Estimated by a model fitted to DFT

Within ML-estimated HSE06, Ta on Hf's site next to interstitial Cu in monoclinic HfO2 (remark: shallow levels aren't counted) is found to have an energy of the +3/+2 transition below the conduction band bottom of 3.6 eV.